At the ML-r²SCAN level, FeCa₆Sn₃N₂ (space group Cmmm) shows a longitudinal sound velocity v_L of 5.03 km/s.
At the ML-r²SCAN level, IrCu₂Ga₄ (space group C2/m) shows a longitudinal sound velocity v_L of 4.44 km/s.